Estimates for ideal, clean interfaces

{"compound": "Cu(111) in contact with CdF2(111)", "method": "estimated r2SCAN+rVV10", "remark": "this method failed a lab check: a work of adhesion's change between two substrates", "interfacial work of separation [J/m^2]": 0.76}